{"formula": "BiCr(SeO3)3", "sg": "P212121", "xc": "ML-r2SCAN+U", "bulk modulus [GPa]": 45.0}
{"formula": "Zr5Pt2Pd3In3Sn2", "sg": "R3m", "xc": "ML-r2SCAN+rVV10", "bulk modulus [GPa]": 138}